| formula | space group | case | theory | remark | result |
|---|---|---|---|---|---|
| Sn2InTe4 | I-42d | (100) facet | ML-DFT-r2SCAN | - | surface energy γ 0.2 J m⁻² |
| SrRb2SiTe4 | I-42m | - | ML-r2SCAN+rVV10 | - | ΔH_f -1.1 eV atom⁻¹ |
| InAs/In0.1875Al0.8125As0.625Sb0.375 heterojunction, strained to InP (001) | - | - | ML-HSE06 with spin–orbit coupling | this method failed a lab check | ΔE_c (In0.1875Al0.8125As0.625Sb0.375 relative to InAs) 1.2 eV |
| Ti4Hf2N5 | C2 | (101) facet | ML-DFT-r2SCAN | - | work function Φ 2.7 eV |
| Ni3LiTePO9 | Cc | - | ML-HSE06, on the structure from r2SCAN+U | - | ε_inf 3.6 |
| CoSi (cobalt monosilicide) | C2/m | (31-1) facet | ML-DFT-r2SCAN | - | work function Φ 4.9 eV |
| Sn2BiAgTe4 | P2/m | - | ML-r2SCAN+rVV10 | - | rigidity modulus 23 GPa |
| amorphous Ti0.68Al0.23Zn0.09O1.64N0.1 | - | - | ML-r2SCAN+rVV10 | a learned potential made the glass | Young's modulus (Y) 135 GPa |
| amorphous Mg0.3Te0.1Se0.6 | - | - | ML-r2SCAN+rVV10 | a learned potential made the glass | Young's modulus (Y) 31 GPa |
| Pb(001) coating on diamond-type C(110) | - | - | ML-r2SCAN+rVV10 | this method failed a lab check | separation work 1.9 J m⁻² |
| Zn0.5625Cd0.25Mg0.1875Te/InxAl1−xP (x = 0.8125) heterojunction, strained to GaSb (001) | - | - | ML-HSE06 with spin–orbit coupling | this method failed a lab check | ΔE_c (In0.8125Al0.1875P relative to Zn0.5625Cd0.25Mg0.1875Te) -0.8 eV |
| Sb(0001) coating on MgTiO3(0001) | - | - | ML-r2SCAN+rVV10 with HSE06 band edges | - | Φ_Bn 3.0 eV |
| In0.9375Ga0.0625P0.4375Sb0.5625/InAs1−xSbx (x = 0.1875) heterojunction, strained to In0.75Ga0.25Sb (001) | - | - | ML-HSE06 with spin–orbit coupling | this method failed a lab check | ΔE_v (In0.9375Ga0.0625P0.4375Sb0.5625 relative to InAs0.8125Sb0.1875) 0.0 eV |
| Au(001) coating on Zr-terminated CaZrO3(010) | - | - | ML-r2SCAN+rVV10 | this method failed a lab check | separation work 1.1 J m⁻² |
| amorphous TiO2/Al2O3-doped Ta2O5 (13.1 mol% TiO2 and 10.3 mol% Al2O3) | - | - | ML-r2SCAN+rVV10 | a learned potential made the glass | gravimetric density 6.9 g/cc |
| In0.8125Ga0.1875As/In0.25Al0.5625Ga0.1875As0.375Sb0.625 on InP(001) | - | - | ML-HSE06 with spin–orbit coupling | this method failed a lab check | ΔE_c (In0.25Al0.5625Ga0.1875As0.375Sb0.625 relative to In0.8125Ga0.1875As) 1.1 eV |